Approximate values from a learned model for possibly hypothetical materials

crystal; symmetry; method; interband ε2 (2 eV)
Ba2La4In3Sn3Pt36; P-3m1; ML-r2SCAN; 27
TaMnIrSi; F-43m; ML-r2SCAN; 16